Estimated by a model fitted to DFT

Os(0001)/YVO4(110) by ML-r2SCAN+rVV10 (remark: this method failed a lab check: a work of adhesion's change between two substrates) => interfacial work of separation 1.08 J m-2
Imm2 Cu2GeTe3(101) on Cmc21 K2S3(110) by ML-r2SCAN+rVV10 (remark: this method failed a lab check: work of separation) => interfacial work of separation 0.44 J m-2
orthorhombic SiS2(010) deposited on antifluorite Na2O(110) by ML-r2SCAN+rVV10 => interfacial work of separation 0.28 J m-2
Fm-3m NbC(100) on I41/amd Sn(110) by ML-r2SCAN+rVV10 => interfacial work of separation 1.21 J m-2
Pm-3m Ni3Si(100) on P4/nmm BaHCl(001) by ML-r2SCAN+rVV10 (remark: this method failed a lab check: work of separation) => interfacial work of separation 0.82 J m-2
P4/mbm V3B2(201) on Fm-3m Li3Sb(110) by ML-r2SCAN+rVV10 (remark: this method failed a lab check: work of separation) => interfacial work of separation 1.96 J m-2
cubic TiPtGe(110) deposited on rhombohedral RbErS2(10-14) by ML-r2SCAN+rVV10 => interfacial work of separation 1.18 J m-2
Fm-3m ScB12(110) on I4/mcm TiSb2(101) by ML-r2SCAN+rVV10 => interfacial work of separation 2.19 J m-2
hexagonal Ti(10-10) deposited on orthorhombic AlInN2(100) [wurtzite (11-20)] by ML-r2SCAN+rVV10 (remark: this method failed a lab check: work of separation) => interfacial work of separation 4.13 J m-2
tetragonal Zr3Te(110) deposited on L12 Ni3Si(110) by ML-r2SCAN+rVV10 => interfacial work of separation 4.98 J m-2
Pm-3m YbPd(111) on Fddd RuGa2(001) by ML-r2SCAN+rVV10 (remark: this method failed a lab check: work of separation) => interfacial work of separation 3.12 J m-2
hexagonal Zr5Al3C(10-10) deposited on monoclinic Pd7Se2(001) by ML-r2SCAN+rVV10 => interfacial work of separation 3.92 J m-2
cubic LaSe(100) deposited on α-V3S(110) by ML-r2SCAN+rVV10 => interfacial work of separation 1.74 J m-2
Pb(111) on PtCoO2(01−12) (delafossite structure) by ML-r2SCAN+rVV10 (remark: this method has passed no lab check, and failed one on pairs that react) => interfacial work of separation 1.32 J m-2
D0a TaNi3(010) deposited on orthorhombic La4O4Se3(100) by ML-r2SCAN+rVV10 (remark: this method failed a lab check: work of separation) => interfacial work of separation 2.03 J m-2
hexagonal Zr5Si3(10-10) deposited on tetragonal CdZnTe2(100) [zincblende (110)] by ML-r2SCAN+rVV10 (remark: this method failed a lab check: work of separation) => interfacial work of separation 1.88 J m-2
hexagonal TiSe(10-10) deposited on NaTl-type LiGa(100) by ML-r2SCAN+rVV10 => interfacial work of separation 1.13 J m-2
CuPd(110)/SrMoO3(110) by ML-r2SCAN+rVV10 (remark: this method has passed no lab check, and failed one on pairs that react) => interfacial work of separation 1.67 J m-2
cubic TiC(100) deposited on cubic BP(110) by ML-r2SCAN+rVV10 (remark: this method failed a lab check: work of separation) => interfacial work of separation 1.82 J m-2
fcc Ag(110) deposited on hexagonal Sc5Ge3(10-10) by ML-r2SCAN+rVV10 => interfacial work of separation 2.38 J m-2
skutterudite IrAs3(100) deposited on pyrite-type PtAs2(100) by ML-r2SCAN+rVV10 => interfacial work of separation 1.98 J m-2
F-43m SiC(111)B on Immm Na2PtO2(011) by ML-r2SCAN+rVV10 => interfacial work of separation 1.71 J m-2
tetragonal BaZrN2(001) deposited on cubic Ge(100) by ML-r2SCAN+rVV10 => interfacial work of separation 1.79 J m-2
tetragonal CuInS2(101) deposited on cubic PbTiO3(110) by ML-r2SCAN+rVV10 => interfacial work of separation 0.73 J m-2